Estimates from a network trained on simulations for real and hypothetical materials (not calculations)

| Formula | Symmetry | Case | Functional | Remark | Result |
|---|---|---|---|---|---|
| NbAlH10C8 | C2/c | - | ML-r2SCAN+rVV10 | - | effective hole mass 4.3 m_e |
| Ta3Ir on amorphous HfSiO4 with 7 O/nm² between them | - | - | ML-DFT-r2SCAN | a learned potential made the glass | unrelaxed W$_{ad}$ 1.72 J/m^2 |
| KNaTe | Pnma | Dy on Na's site | ML-r2SCAN+rVV10 with HSE06 band edges | further charges may be stable; 4f levels left out | (+/0) donor level above the valence band 2.85 eV |
| FrNaHgF6 | P312 | - | ML-DFT-r2SCAN | - | formation energy from the elements -1.95 eV per atom |